Surrogate-model predictions

compound, symmetry, case, functional, remark, result
hexagonal lanthanum oxide, P-3m1, complex formed by substitutional Zr on the La site and an interstitial Mn atom (Zr(La)–Mn(i)), estimated hybrid DFT (HSE06), shallow levels aren't counted, (0/+1) thermodynamic transition level above the valence band edge 4.11 eV
monoclinic ZrO2, P21/c, C on Zr's site next to Zr on O's site, ML-estimated hybrid DFT (HSE06), shallow levels aren't counted, (0/+2) thermodynamic transition level above the valence band edge 3.58 eV